Estimated by a model fitted to DFT

According to ML-HSE06, the C_Si substitutional defect adjacent to Ga on the Si sublattice in β-Si3N4 (remark: shallow levels aren't counted) has a +1/0 thermodynamic level (from VBM) of 0.12 eV.
According to ML-predicted HSE06, the first-neighbour pair formed by I on the O sublattice and the Al-on-Hf substitution in Hf0.5Zr0.5O2 in hafnia's polar orthorhombic form, with Hf and Zr in alternate (001) planes has a fixed-charge binding energy (q = 0) of 1.63 eV.
According to estimated HSE06, boron replacing a lanthanum atom next to a tantalum atom occupying a lanthanum site in rhombohedral LaAlO3 (space group R-3c) (remark: shallow levels aren't counted) has a +1/0 level relative to the VBM of 4.1 eV.
At the surrogate HSE06 level, substitutional N on the P site and substitutional Ge on the In site on neighbouring sites in zinc-blende InP (space group F-43m) (remark: shallow levels aren't counted) shows a location of ε(0/-1) above the valence band edge of 1.35 eV.
According to surrogate r2SCAN, Se on the O site paired with a O vacancy with charge 0 in Y2O3 (space group Ia-3) (bixbyite) has an activation energy for migration of 3 eV.
At the estimated HSE06 level, the -1 state of Au interstitial in SiC (space group F-43m) (3C) shows a diffusion barrier of 1.94 eV.
At the ML-HSE06 level, a complex of Hf on the Al site and a Se_N substitution in wurtzite AlN shows a complex binding energy, Hf_Al(-1) + Se_N(0) → Hf_Al–Se_N(-1) of 1.28 eV.
According to ML-predicted HSE06, the Si_O substitutional defect as a nearest neighbour of Ti on the Zn sublattice in wurtzite ZnO has a pair binding energy for a Fermi level at the conduction band's bottom of 0.46 eV.
At the ML-HSE06 level, Hf on Si's site next to Mg on Si's site in zircon, ZrSiO4 (remark: shallow levels aren't counted) shows a ε(+2/+1) above the valence band maximum of 0.19 eV.
According to surrogate r2SCAN, Te interstitial, q = +2 in quartz-type GeO2 has a long-range migration barrier of 0.95 eV.
According to ML-estimated HSE06, a Ta_Ga substitution next to interstitial C in β-Ga2O3 has an energy lowering upon pairing, Ta_Ga(+2) + C_i(+2) → Ta_Ga–C_i(+4) of -1.45 eV.
At the ML-HSE06 level, the C_N-Mg_B pair in h-BN shows a binding energy at E_F = the conduction band's bottom of -1.58 eV.
According to ML-HSE06, the Re_Al-S_O pair in α-Al2O3 has a binding energy when E_F lies at mid-gap of 0.59 eV.
According to surrogate HSE06, substitutional P on the O site immediately neighbouring substitutional Hf on the Sn site in litharge-type SnO (remark: shallow levels aren't counted) has a ε(0/-1) above the valence band maximum of 0.32 eV.
At the ML-estimated HSE06 level, the 1NN complex of one Na atom in an interstitial position with Y occupying one Sn site in rutile SnO2 shows a defect-pair binding energy for Y_Sn(0) + Na_i(+1) → Y_Sn–Na_i(+1) of 0.29 eV.
According to estimated HSE06, nitrogen at an oxygen site beside boron at a hafnium site in m-HfO2 has a binding energy of the pair in charge state +2 of 3.75 eV.
According to surrogate r2SCAN, Au migration by the interstitial mechanism in Ge (space group Fd-3m) (diamond-cubic, charge +1) has a migration enthalpy of 0.18 eV.
According to estimated HSE06, a nearest-neighbor pair of a Na atom at an interstitial site and a Ga atom occupying a Se site in 2H-WSe2 (space group P63/mmc) has a pair binding energy (Ga_Se(0) + Na_i(+1) → Ga_Se–Na_i(+1)) of 0.19 eV.
At the ML-HSE06 level, the F_Si-Zn_Si pair in zinc-blende SiGe (an ordered alloy) (remark: shallow levels aren't counted) shows a transition level for +1/0 relative to the VBM of 0.56 eV.
At the surrogate r2SCAN level, Au in interstitial configuration, q = -1 in orthorhombic YF3 shows a rate-limiting migration barrier of 1.05 eV.
According to ML-predicted HSE06, F on Te's site next to interstitial Li in zinc-blende ZnTe has a binding energy at E_F = mid-gap of -0.07 eV.
According to ML-estimated HSE06, Ba at a site normally held by Ti directly beside the Cr_i defect in anatase TiO2 (space group I41/amd) has a binding energy (positive if they attract) (Ba_Ti(-2) + Cr_i(+2) → Ba_Ti–Cr_i(0)) of 0.64 eV.
At the ML-predicted HSE06 level, Li on Zn's site next to P on O's site in InGaZnO4 (space group P2/m) (an ordered alloy) shows a charge-conserving binding energy for Li_Zn(-1) + P_O(0) → Li_Zn–P_O(-1) of 0.15 eV.
According to surrogate r2SCAN, vacancy-mediated Y_Ga (V_Ga partner) carrying total charge -1 in GaSb (zinc-blende) has a migration enthalpy of 1.93 eV.